Estimated by a model fitted to DFT

{"compound": "β-Si3N4", "system": "Re on the Si site beside Nb on the Si site", "method": "estimated HSE06", "binding energy at E_F = the conduction band's bottom [eV]": -0.03}
{"compound": "diamond", "system": "Li at an interstitial site as a nearest neighbour of P substituting for C", "method": "estimated HSE06", "Fermi-level-dependent binding energy at mid-gap [eV]": -1.1}
{"compound": "4H-SiC", "space_group": "P63mc", "system": "Ga on C's site next to Ti on C's site", "method": "ML-predicted HSE06", "remark": "shallow levels aren't counted", "thermodynamic +3/+2 level above the valence band [eV]": 0.04}
{"compound": "m-HfO2", "system": "Fe_i interstitial beside Te in place of one O atom", "method": "ML-predicted HSE06", "association energy for Te_O(0) + Fe_i(-1) → Te_O–Fe_i(-1) [eV]": 0.78}
{"compound": "monoclinic ZrO2", "system": "B_Zr substitution next to an Y_Zr substitution", "method": "ML-predicted HSE06", "binding energy (positive if they attract) (B_Zr(+1) + Y_Zr(-1) → B_Zr–Y_Zr(0)) [eV]": 1.37}
{"compound": "molybdenite (MoS2)", "space_group": "P63/mmc", "system": "Ga_S substitutional defect with the Fe interstitial as its nearest neighbour", "method": "ML-estimated HSE06", "remark": "shallow levels aren't counted", "+2/+1 thermodynamic level below the CBM [eV]": 1.4}
{"compound": "beta-Ga2O3", "space_group": "C2/m", "system": "one Ba atom in place of a host Ga atom and the H_i defect side by side", "method": "ML-predicted HSE06", "remark": "shallow levels aren't counted", "transition level for +2/+1 relative to the VBM [eV]": 0.69}
{"compound": "zinc-blende GaAs", "system": "C in place of one As atom next to a Cu atom at an interstitial site", "method": "ML-HSE06", "E_B (neutral) [eV]": 1.88}
{"compound": "CuAu-I ordered InGaAs2", "system": "nearest-neighbor pair of Te replacing an As atom and substitutional Re on the Ga sublattice, an ordered alloy", "method": "ML-HSE06", "remark": "shallow levels aren't counted", "location of ε(+2/+1) above the valence band edge [eV]": 0.01}
{"compound": "cubic CaF2", "system": "Be_Ca-Ta_Ca pair", "method": "ML-estimated HSE06", "remark": "shallow levels aren't counted", "ε(+3/+2) referenced to the valence band edge [eV]": 4.33}
{"compound": "quartz-type GeO2", "system": "interstitial C next to interstitial H", "method": "ML-estimated HSE06", "binding energy (positive if they attract) (C_i(0) + H_i(-1) → C_i–H_i(-1)) [eV]": 2.87}
{"compound": "zinc-blende ZnTe", "system": "interstitial F next to interstitial F", "method": "ML-HSE06", "complex binding energy for total charge 0 [eV]": 0.84}
{"compound": "orthorhombic Si2N2O", "system": "substitutional Be on the Si site in the first coordination shell of a single P atom replacing N", "method": "surrogate HSE06", "remark": "shallow levels aren't counted", "ε(0/-1) − E_V [eV]": 2.05}
{"compound": "diamond cubic Si", "space_group": "Fd-3m", "system": "complex of interstitial chromium and an iron interstitial", "method": "ML-HSE06", "remark": "shallow levels aren't counted", "transition level above valence band (+1/0) [eV]": 1.03}
{"compound": "wurtzite GaN", "space_group": "P63mc", "system": "Be_i interstitial next to interstitial Be", "method": "surrogate HSE06", "remark": "shallow levels aren't counted", "+2/+1 charge-state transition energy above the VBM [eV]": 3.04}
{"compound": "Ge-I", "system": "first-neighbour pair formed by one Na atom in an interstitial position and Al occupying one Ge site", "method": "surrogate HSE06", "E_B (neutral) [eV]": 1.13}